# Values estimated by a neural network for materials that may not exist

* Ge₅As₂Te₄ (0001) surface in R-3m, rhombohedral: an ML model of the study of adsorption in HSE06+D4 (starting from r2SCAN's structures) ΔE_ads of H (HSE06-D4) 0.74 eV
* Ag₃NbSe₃S in R3m, rhombohedral, V_Nb: ML-HSE06 (remark: further charges may be stable) acceptor ionization energy (0/−) 0.92 eV
* Sc6MnCl2 in P-62m: ML-r2SCAN ħω_p 1.74 eV
* Sc4Ni2Ru in R-3m: ML-r2SCAN ħω_p 3.61 eV
* trigonal SiO₂(10-10) with a cubic TbNiSb(110) overlayer: ML-r2SCAN+rVV10 (remark: this method failed a lab check) work of separation (WoS) 2.34 J m-2
* Y2MgNiO6 in P21/c: ML-HSE06 estimated band gap E_g 3.12 eV
* ZrTaRu₂ (311) surface in Fm-3m, cubic: ML-r2SCAN vacuum work function 3.66 eV
* In₂Se in Cmcm, orthorhombic, V_In[0], In-rich: ML-r2SCAN+rVV10 E_form 0.45 eV
* LuTeO₄ in P4/mmm, tetragonal: ML-HSE06 estimated band gap E_g 0.00 eV
* CaMg₄In₂ in Pmn2₁, orthorhombic: ML-r2SCAN incompressibility 39.5 GPa
* VO[BiO₂F(OH)] in P-1, triclinic: ML-r2SCAN+U+rVV10 incompressibility 42.8 GPa
* Ni in Fm-3m, Ni migration by the vacancy mechanism, path: the easiest: ML-r2SCAN on a learned potential's paths migration energy barrier 1.19 eV